Estimated by a model fitted to DFT

{"formula": "HfO₄Zr", "sg": "Pc", "case": "complex formed by substitutional copper on the hafnium site and substitutional carbon on the oxygen site, chemically ordered alloy", "xc": "ML-estimated hybrid DFT (HSE06)", "binding energy (neutral pair from neutral constituents, positive means attraction) [eV]": 7.09}
{"formula": "wurtzite ZnO", "sg": "P63mc", "case": "Re on Zn's site next to Si on O's site", "xc": "ML-predicted hybrid DFT (HSE06)", "remark": "shallow levels aren't counted", "(2+/3+) CTL above the VBM [eV]": 1.25}
{"formula": "cubic O₃Y₂", "sg": "Ia3̄", "case": "complex formed by substitutional boron on the yttrium site and substitutional boron on the yttrium site", "xc": "ML-hybrid DFT (HSE06)", "binding energy (neutral pair from neutral constituents, positive means attraction) [eV]": 0.73}
{"formula": "4H-CSi", "sg": "P6₃mc", "case": "complex formed by substitutional magnesium on the silicon site and substitutional silver on the carbon site", "xc": "ML-hybrid DFT (HSE06)", "remark": "shallow levels aren't counted", "(−/0) CTL below the CBM [eV]": 1.7}
{"formula": "bixbyite In₂O₃", "sg": "Ia3̄", "case": "complex formed by substitutional sulfur on the oxygen site and substitutional hafnium on the indium site", "xc": "ML-hybrid DFT (HSE06)", "binding energy ((Hf_{In}–S_{O})³⁺ from Hf_{In}⁺ + S_{O}²⁺, positive means attraction) [eV]": -0.84}
{"formula": "MgO", "case": "vacancy-assisted diffusion of substitutional iron on magnesium sites, q = -2", "xc": "estimated hybrid DFT (HSE06)", "migration barrier [eV]": 2.02}
{"formula": "wurtzite GaN", "sg": "P63mc", "case": "Zn on Ga's site next to interstitial Ni", "xc": "ML-hybrid DFT (HSE06)", "binding energy ((Zn_{Ga}–Niᵢ)⁻ from Zn_{Ga}⁻ + Niᵢ⁰, positive means attraction) [eV]": 0.34}
{"formula": "2H-MoS₂", "case": "complex formed by a beryllium interstitial defect and substitutional tungsten on the molybdenum site", "xc": "ML-estimated hybrid DFT (HSE06)", "remark": "shallow levels aren't counted", "(+/2+) CTL above the VBM [eV]": 0.86}
{"formula": "Si", "case": "complex formed by a substitutional palladium impurity and a substitutional nitrogen impurity", "xc": "ML-predicted hybrid DFT (HSE06)", "binding energy ((N_{Si}–Pd_{Si})⁺ from N_{Si}⁺ + Pd_{Si}⁰, positive means attraction) [eV]": 1.5}
{"formula": "h-BN", "sg": "P6₃/mmc", "case": "complex formed by a nickel interstitial defect and substitutional silicon on the boron site", "xc": "ML-predicted hybrid DFT (HSE06)", "binding energy ((Si_{B}–Niᵢ)²⁺ from Si_{B}⁺ + Niᵢ⁺, positive means attraction) [eV]": -0.81}
{"formula": "Ge", "case": "complex formed by a potassium interstitial defect and a substitutional zinc impurity", "xc": "estimated hybrid DFT (HSE06)", "binding energy (Fermi energy at the valence band edge, positive means attraction) [eV]": 0.71}
{"formula": "zinc-blende GeSi", "case": "complex formed by substitutional sulfur on the silicon site and substitutional arsenic on the silicon site, chemically ordered alloy", "xc": "ML-estimated hybrid DFT (HSE06)", "binding energy (neutral pair from neutral constituents, positive means attraction) [eV]": 0.31}
{"formula": "rutile O₂Sn", "case": "vacancy-assisted diffusion of substitutional germanium on tin sites, q = -4", "xc": "ML-predicted DFT (r2SCAN)", "migration barrier [eV]": 2.58}
{"formula": "monoclinic ZrO2", "sg": "P21/c", "case": "Ca on Zr's site next to Zn on Zr's site", "xc": "estimated hybrid DFT (HSE06)", "binding energy ((Ca_{Zr}–Zn_{Zr})⁴⁻ from Ca_{Zr}²⁻ + Zn_{Zr}²⁻, positive means attraction) [eV]": -0.5}
{"formula": "GeO2", "sg": "P42/mnm", "case": "vanadium migration by the interstitial mechanism, rutile, charge 0", "xc": "surrogate DFT (r2SCAN)", "migration barrier [eV]": 0.76}
{"formula": "InGaZnO4", "sg": "P2/m", "case": "As on Zn's site next to Na on In's site, an ordered alloy", "xc": "ML-hybrid DFT (HSE06)", "remark": "shallow levels aren't counted", "(−/0) CTL above the VBM [eV]": 2.4}